Machine-learning estimates, not calculations

Formula & Method & Remark & W$_{sep}$ [J/m²] \\
\hline
cubic perovskite KTaO$_3$(110) covered by cubic GaAs(110) & surrogate r2SCAN+rVV10 & - & 1.1 \\
rhombohedral BiI$_3$(01$\bar{1}$2) covered by tetragonal Mo$_2$N(100) & surrogate r2SCAN+rVV10 & this method failed a lab check: work of separation & 1.3 \\
Fm-3m ScS(100) on Fd-3m MgSc2S4(110) & surrogate r2SCAN+rVV10 & this method failed a lab check: work of separation & 0.6 \\
Ta(110) on SrF2(110) (fluorite structure) & surrogate r2SCAN+rVV10 & this method failed a lab check: a work of adhesion's change between two substrates & 0.7 \\
Pm-3m Ni3Si(100) on Pnma BeAl2O4(100) & surrogate r2SCAN+rVV10 & this method failed a lab check: work of separation & 1.9 \\
cubic Si(100) covered by orthorhombic CuSe$_2$(010) & surrogate r2SCAN+rVV10 & this method failed a lab check: work of separation & 2.6 \\
Pm-3m LuPd(110) on Pm-3m CsBr(100) & surrogate r2SCAN+rVV10 & this method failed a lab check: work of separation & 0.4 \\
cubic Fe(100) covered by Cu3Au-type HfIr$_3$(111) & surrogate r2SCAN+rVV10 & - & 4.4 \\
cubic LuRh$_2$(110) covered by ζ-Fe2N-type V$_2$C(110) & surrogate r2SCAN+rVV10 & - & 5.3 \\
β-Li$_3$Sb(111) covered by cubic InSb(111)A & surrogate r2SCAN+rVV10 & - & 1.1 \\
cubic MgAl$_2$O$_4$(111) covered by cubic SrHg(111) & surrogate r2SCAN+rVV10 & this method failed a lab check: work of separation & 2.6 \\
cubic Y$_2$Ti$_2$O$_7$(110) covered by L12 ThRh$_3$(110) & surrogate r2SCAN+rVV10 & this method failed a lab check: work of separation & 1.5 \\
hexagonal Nb$_5$N$_6$(0001) covered by body-centered cubic Mo(110) & surrogate r2SCAN+rVV10 & - & 2.3 \\
full-Heusler Co$_2$FeAl(111) covered by monoclinic Ni$_3$Sn$_4$(20$\bar{1}$) & surrogate r2SCAN+rVV10 & - & 3.5 \\
P63/mmc WS2(0001) on I41/amd ScVO4(101) & surrogate r2SCAN+rVV10 & - & 0.4 \\
body-centered cubic Nb(110) covered by monoclinic TaSe$_3$(10$\bar{1}$) & surrogate r2SCAN+rVV10 & - & 2.5 \\